Estimated by a model fitted to DFT

Within ML-r2SCAN+rVV10, trigonal MgAl2C2 (0001) grown on cubic CeO2 (111) is found to have a work of interfacial separation of 1.48 J/m².
Within ML-r2SCAN+rVV10, tetragonal SrNb4O6 (001) grown on hexagonal NbN (10-12) is found to have a work of interfacial separation of 2.56 J/m².
tetragonal TaO2 (101) grown on orthorhombic LaInO3 (110) was studied in ML-r2SCAN+rVV10 (remark: this method failed a lab check: work of separation), where its work of interfacial separation equals 2.67 J/m².
tetragonal MoO2 (100) grown on hexagonal Sr (10-10) was studied in ML-r2SCAN+rVV10, where its work of interfacial separation equals 2.56 J/m².